Values estimated by a neural network for possibly hypothetical materials (not calculations).

ML-HSE06 run on C6H9N3O5 in P-1 finished: electronic permittivity = 2.68
ML-r2SCAN and HSE06 run on Nd11Sm5O24 in C2 finished: electronic permittivity = 3.72